None of the values below was calculated or measured; each is a machine-learned estimate of what the named method would yield. Some random noise has been added.

Applied to a layer of CuPd(110) on a substrate of rutile-type GeO₂(110) with an amount of P equivalent to 1/2 ML sandwiched between them (remark: not checked against measurements), ML-predicted r2SCAN gives the separation energy per unit area (after relaxation, impurity kept on the side that minimizes the energy) as 0.61 J/m2.
Entry for a layer of Al₃Sc(111) on a substrate of Al-terminated Ta₂AlC(0001) with O at a dose of 5.7e14 cm^-2 sandwiched between them (remark: not checked against measurements): ML-predicted r2SCAN relaxed separation work = about 1.5 J/m2.
Here the relaxed work of separation (impurity left on the energetically preferred surface) for the Al(001)/corundum-type Al₂O₃(0001) interface with Cr at 0.42 monolayer coverage (remark: this method failed a lab check: a work of adhesion's change between two substrates) is given by ML-predicted r2SCAN+rVV10 as 1.4 J/m2.
For the relaxed work of separation for an overlayer of Cr(110) on Ta-terminated tungsten carbide-type TaN(0001) with an amount of H equivalent to 0.58 ML at the buried interface (remark: this method has passed no lab check, and failed one on pairs that react), the ML-predicted r2SCAN+rVV10 value is 3.5 J/m2.
Q: What is the ML-predicted r2SCAN+rVV10 work of separation for PdSi(111) covered first with O at 0.71 monolayer coverage and then with Au(111) (remark: this method has passed no lab check, and failed one on pairs that react)? A: 0.8 J/m2.
Using ML-predicted r2SCAN+rVV10, we find that the work of separation (relaxed, with the impurity staying on whichever surface gives the lower energy) for the Au(111)/Nb-terminated NbB₂(0001) interface after the addition of a sheet density of 1.3e15 F atoms per cm² (remark: this method has passed no lab check, and failed one on pairs that react) is about 0.5 J/m2.
If ML-predicted r2SCAN is used for MoSi-terminated Mo₃Si(001) coated with Sn(100), with 9.5 atoms/nm² of H at the boundary (remark: not checked against measurements), the resulting relaxed adhesion energy (work per area to split the interface, minimized over which surface keeps the impurity) is 0.4 J/m2.
Density functional theory with ML-predicted r2SCAN+rVV10 puts the interfacial work of separation (both surfaces relaxed, impurity retained by the one that binds it more strongly) for the Pb(001)/Ta-terminated TaB₂(0001) stack with 9.1e14 atoms/cm² of N between the layers (remark: this method has passed no lab check, and failed one on pairs that react) at 1.2 J/m2.
We consider the interface between Ir(001) and IrO₂(110) containing 1.0e15 atoms/cm² of O (remark: not checked against measurements), for which the ML-predicted r2SCAN separation energy per unit area (after relaxation, impurity kept on the side that minimizes the energy) is 0.80 J/m2.
For Nb(110) deposited over 7.9e14 atoms/cm² of O on SrO-terminated SrTiO₃(001) (remark: this method failed a lab check: a work of adhesion's change between two substrates), we find the ML-predicted r2SCAN+rVV10 film-substrate work of separation (including relaxation, with the impurity remaining on the surface where it is more stable) to be 1.1 J/m2.
With exchange and correlation described by ML-predicted r2SCAN, the relaxed work of separation (impurity left on the energetically preferred surface) for the Ti(0001)/BaO-terminated BaZrO₃(001) boundary decorated with H impurities at 8.5e14 cm⁻² (remark: not checked against measurements) is about 0.9 J/m2.
With the ML-predicted r2SCAN functional, the relaxed separation work (lower of the values for leaving the impurity on the film or on the substrate) for a layer of RuAl(110) on a substrate of TiC(001) with N at an areal density of 4.0 nm^-2 sandwiched between them (remark: not checked against measurements) works out to about 2.3 J/m2.
